Estimates, from a fitted model

For each compound: ML-estimated atomic volume Ω [Å³]; ML-estimated H_V [gigapascals]; ML-estimated enthalpy of formation [eV/atom]; ML-estimated Debye temperature Θ_D [K]; ML-estimated coefficient of thermal conductivity [W/(m K)]
Mn0.27Zn0.73I2, 37 0.75 -0.74 123 1.0
SrCu2F6, 13.4 2.86 -2.67 340 2.0
NiCuSF, 12.9 2.04 -1.03 316 3.2
CeBCu3, 14.4 5.6 -0.22 283 21
In₆H₂ClN₂Se, 19.4 2.59 -0.29 213 1.7
Rb₃NbCd₄O₁₆, 15.7 2.26 -1.19 280 1.3
Ba₂CO₄, 16.7 2.71 -2.74 255 2.1
Fe10Se40Cl3, 24 1.68 -0.27 203 1.6
CsNaAs₂O₆, 16.5 2.36 -1.79 289 1.7
CoSi₂O₅, 11.2 10.4 -2.66 583 4.5
Ni₂Sm₂Fe₄O₁₁, 11.1 8.4 -2.20 475 4.4
K₃Nd₂B₃O₉, 14.0 4.98 -2.95 358 1.8
KNiC₄F₄, 14.7 2.67 -1.23 275 2.2
K10BSb4P2ClO, 33 1.25 -0.84 181 0.71
Yb₆Bi₂Mo₇H₂₀O₂₃, 10.8 4.93 -1.68 329 2.4
KSm(MoS4)2, 25 1.95 -1.03 205 1.5
orthorhombic SiS₃ (Imma), 24 1.58 -0.62 235 4.1
triclinic Ge₁₆H₁₄CoS₂ (P1), 16.6 2.62 0.03 248 2.3
MnCl, 21 1.45 -1.04 231 2.7
C₆H₂Cl₂O, 13.4 2.21 -0.10 234 2.7
NaSnSbHO₄F, 13.4 3.36 -1.81 310 1.3
monoclinic ZnHAs₂F₁₃ (P2₁/c), 12.6 1.93 -2.26 257 1.6
Cr₂NS, 11.4 9.0 -0.71 488 7.7
Ca₃As₁₂Rh₄, 19.6 5.9 -0.65 299 4.4